ML-r2SCAN+rVV10 gives amorphous Si65Ge23Cr9La3 oxynitride with 46% N (remark: a learned potential made the glass) an E_form of -1.77 eV per atom.
ML-r2SCAN+rVV10 predicts that Se-Sb-In glass (43 at.% Sb and 3 at.% In, balance Se) (remark: a learned potential made the glass) has an E_form of -0.17 eV per atom.
ML-r2SCAN predicts that non-crystalline Fe-Co-P (27 at.% Co and 19 at.% P, balance Fe) (remark: a learned potential made the glass) has an E_form of -0.11 eV per atom.
ML-r2SCAN+rVV10 predicts that amorphous Si63P31B6 oxynitride with 16% N (remark: a learned potential made the glass) has an E_form of -2.43 eV per atom.